## Hf4Ti3V9In6B2Au6 (space group P3m1)
ML-DFT (PBEsol) results
resistivity ρ at 300 K: 147 micro-ohm cm

## LaWN3 (space group P4mm)
ML-PBEsol + SOC results
resistivity ρ at 300 K: 54 micro-ohm cm

## Au7Zn3 (space group C2/m)
ML-r2SCAN meta-GGA results
resistivity ρ at 300 K: 10 micro-ohm cm

## ScSn (space group P321)
ML-r2SCAN meta-GGA results
resistivity ρ at 300 K: 68 micro-ohm cm

## La4TbGe2Au3 (space group Pm)
ML-r2SCAN meta-GGA results
resistivity ρ at 300 K: 159 micro-ohm cm

## Sn5Pt5Cu2 (space group Pn-3m)
ML-r2SCAN meta-GGA results
resistivity ρ at 300 K: 19 micro-ohm cm

## ZrRh2As2 (space group I4/mmm)
ML-r2SCAN meta-GGA results
resistivity ρ at 300 K: 48 micro-ohm cm

## ScNbN2 (space group P4/mmm)
ML-r2SCAN meta-GGA results
resistivity ρ at 300 K: 25 micro-ohm cm

## Ca3Cu3Zn (space group Cmcm)
ML-r2SCAN meta-GGA results
resistivity ρ at 300 K: 22 micro-ohm cm

## MnNbIn4 (space group P63/mmc)
ML-r2SCAN meta-GGA results
resistivity ρ at 300 K: 60 micro-ohm cm

## In2Ge3N4 (space group R-3m)
ML-r2SCAN meta-GGA results
resistivity ρ at 300 K: 34 micro-ohm cm

## Hf2CuGa5 (space group P4/mmm)
ML-r2SCAN meta-GGA results
resistivity ρ at 300 K: 10 micro-ohm cm

## Ir2CuGa3 (space group P63/mmc)
ML-r2SCAN meta-GGA results
resistivity ρ at 300 K: 21 micro-ohm cm

## Mg3Ag4In2 (space group Pc)
ML-PBEsol + SOC results
resistivity ρ at 300 K: 10 micro-ohm cm

## MnAu3 (space group P63/mmc)
ML-PBEsol + SOC results
resistivity ρ at 300 K: 12 micro-ohm cm

## ZrY2Ni9 (space group R-3m)
ML-r2SCAN meta-GGA results
resistivity ρ at 300 K: 33 micro-ohm cm

## Ho4HfCo4Si3Sn (space group P-4m2)
ML-r2SCAN meta-GGA results
resistivity ρ at 300 K: 64 micro-ohm cm

## Ca4Ag3Ga (space group P4/mmm)
ML-r2SCAN meta-GGA results
resistivity ρ at 300 K: 17 micro-ohm cm

## SrRhP (space group P63/mmc)
ML-r2SCAN meta-GGA results
resistivity ρ at 300 K: 29 micro-ohm cm

## skutterudite YRu4P12
ML-r2SCAN meta-GGA results
resistivity ρ at 300 K: 194 micro-ohm cm

## CrPt2S4 (space group C2/m)
ML-DFT (PBEsol) results
resistivity ρ at 300 K: 82 micro-ohm cm

## InS2 (space group P-3m1)
ML-PBEsol + SOC results
resistivity ρ at 300 K: 52 micro-ohm cm

## ScTi7H2SN6 (space group Amm2)
ML-r2SCAN meta-GGA results
resistivity ρ at 300 K: 47 micro-ohm cm

## Nd2Co3Ga9 (space group Cmcm)
ML-PBEsol + SOC results
resistivity ρ at 300 K: 49 micro-ohm cm